Calculated results with some random noise added

Compound & Space group & System & Functional & Remark & Result \\
\hline
Hf0.5Zr0.5O2 in hafnia's polar orthorhombic form, with Hf and Zr in alternate (001) planes & - & La on Zr's site next to Si on Hf's site & approximate HSE06 & the host may rearrange around La_Zr–Si_Hf(+1); the host may rearrange around La_Zr–Si_Hf(+2) & transition level below conduction band (+2/+1) 5.3 eV \\
molybdenite (MoS2) & P63/mmc & C replacing a S atom paired with substitutional F on the S sublattice & approximate HSE06 & - & E_C − ε(0/-1) 0.72 eV \\
rhombohedral LaAlO3 & - & Hf on Al's site next to a vacancy of La & approximate HSE06 & the host may rearrange around Hf_Al–v_La(0) & ε(0/-1) measured down from the conduction band edge 4.98 eV \\
β-Ga2O3 & C2/m & complex of S on the O site and a Sn_Ga substitution & approximate HSE06 & - & depth of the +3/+1 level below the CBM 3.5 eV \\
HfO2 & Pca21 & C on the O sublattice and the C_O substitutional defect side by side & approximate HSE06 & a level of C_O–C_O may be missing & CBM-referenced depth of ε(0/-1) 2.33 eV \\
α-quartz SiO2 & - & Zr_Si substitution & approximate HSE06 & - & ε(0/-1) measured down from the conduction band edge 0.26 eV \\
crystalline InGaZnO4, with Ga and Zn ordered in rows & - & Li_Zn-V_In complex & approximate HSE06 & Li_Zn–v_In(0) can rearrange into a lower defect; the host may rearrange around Li_Zn–v_In(0); the host may rearrange around Li_Zn–v_In(-1); Li_Zn–v_In can rearrange into a lower defect & ε(0/-1) measured down from the conduction band edge 2.49 eV \\
diamond-cubic Ge & - & S on the Ge sublattice immediately neighbouring a single As atom replacing Ge & approximate HSE06 & at or just beyond a band edge in HSE06 & CBM-referenced depth of ε(+1/-1) -0.42 eV \\
wurtzite GaN & P63mc & Ga vacancy & approximate HSE06 & - & transition level below conduction band (+1/0) 2.72 eV \\